Machine-learning estimates, not calculations

Dy (10-10) on BaSi<sub>2</sub>O<sub>5</sub> (100) by surrogate r2SCAN+rVV10 (remark: this method failed a lab check: work of separation) -> work of separation 0.94 J/m²
Be(0001) on GeO2(110) (rutile structure) by surrogate r2SCAN+rVV10 (remark: this method failed a lab check: a work of adhesion's change between two substrates) -> work of separation 1.19 J/m²
NiSi<sub>2</sub> (111) on LaSb (100) by surrogate r2SCAN+rVV10 -> work of separation 1.33 J/m²
Nb<sub>5</sub>Se<sub>4</sub> (110) on ZrH<sub>2</sub> (112) by surrogate r2SCAN+rVV10 -> work of separation 1.53 J/m²
interface between Ir (001) and ζ-Fe2N-type W<sub>2</sub>C (101) by surrogate r2SCAN+rVV10 (remark: this method has passed no lab check, and failed one on pairs that react) -> work of separation 5.38 J/m²
SrSnO<sub>3</sub> (010) on MgO (100) by surrogate r2SCAN+rVV10 -> work of separation 2.41 J/m²
CuAl<sub>2</sub> (101) on LaScO<sub>3</sub> (001) by surrogate r2SCAN+rVV10 (remark: this method failed a lab check: work of separation) -> work of separation 1.57 J/m²
Mg (0001) on W<sub>2</sub>B (211) by surrogate r2SCAN+rVV10 -> work of separation 2.97 J/m²
interface between Pb (001) and FeB-type ZrSi (111) by surrogate r2SCAN+rVV10 (remark: this method has passed no lab check, and failed one on pairs that react) -> work of separation 1.38 J/m²
AlGaAs<sub>2</sub> (112) [zincblende (110)] on Ge (110) by surrogate r2SCAN+rVV10 -> work of separation 2.11 J/m²
I41/amd Sn(110) on Cmc21 MoP2(021) by surrogate r2SCAN+rVV10 -> work of separation 1.72 J/m²
Im-3m Cr(111) on C2/m CuAl(001) by surrogate r2SCAN+rVV10 -> work of separation 3.28 J/m²